Estimates from a network trained on simulations for materials that may not exist:

Formula & Symmetry & Case & Functional & Remark & Result \\
\hline
Si$_{0.625}$Ge$_{0.3125}$Sn$_{0.0625}$/Ge heterojunction on Ge(110) & - & - & ML-HSE06 with spin–orbit coupling & this method failed a lab check & barrier height for electrons going from Si$_{0.625}$Ge$_{0.3125}$Sn$_{0.0625}$ to Ge 0.18 eV \\
W7Rh2Ge & P4/mmm & - & ML-DFT-r2SCAN & - & shear modulus G 139 GPa \\
CaNp$_2$CdI$_{12}$ & P4$_2$/mnm & - & ML-r2SCAN+rVV10 & - & estimated energy gap 1.08 eV \\
Tl(0001) on YTaO4(010) (M′-fergusonite structure) & - & - & ML-r2SCAN+rVV10 & this method failed a lab check & work of separation 0.38 J m⁻² \\
N-terminated Ta$_2$N(0001) covered by Rh(111) & - & - & ML-r2SCAN+rVV10 & this method failed a lab check & work of separation 2.75 J m⁻² \\
ordered Hf$_{0.5}$Zr$_{0.5}$O$_2$ & P$\bar{1}$ & N$_\text{O}$ center & ML-DFT-HSE06 & further charges may be stable & (+/0) charge transition level above the VBM 1.80 eV \\
FrCs$_6$Ba$_4$H$_9$Rh$_2$ & P$\bar{1}$ & - & ML-DFT-r2SCAN & - & formation enthalpy -0.28 eV/atom \\
Sc$_3$Mn$_3$AlGeIr$_8$ & I4/mmm & - & ML-DFT-r2SCAN & - & estimated energy gap 0.00 eV \\
solid solution of boron in molybdenum at a temperature of 550 K & - & - & ML-DFT-r2SCAN & - & segregation free energy at grain boundaries (ΔF$_{seg}$) -2.96 eV \\
a-Si$_{0.51}$Sr$_{0.25}$Al$_{0.24}$O$_{1.185}$N$_{0.296}$ & - & - & ML-DFT-r2SCAN & a learned potential made the glass & estimated gap with tail states 3.49 eV \\
Sc6GeSe2S3 & C2/m & - & ML-DFT-r2SCAN & - & formation enthalpy -1.85 eV/atom \\
La2CoAgC & P4/mmm & - & ML-DFT-r2SCAN & - & estimated energy gap 0.00 eV \\